Task: estimate the ML-r2SCAN result for a-(TiO2)0.608(P2O5)0.17(SrO)0.175(ZrO2)0.047 (remark: a learned potential made the glass).
Answer: DC dielectric constant 16

Q: What does ML-DD-RSH-CAM give for Be at the B position in TaCsB2O6 (space group Pmn2_1) (remark: further charges may be stable)?
A: The ε(0/-) − E_v is 2.5 eV.

Task: estimate the ML-r2SCAN result for Al3Pd2Si (space group Pn-3m).
Answer: E_form -0.6 eV atom⁻¹

Q: What does ML-r2SCAN give for NpSc6O12(0001) (space group R-3)?
A: The ionization potential (IP) is 6.1 eV.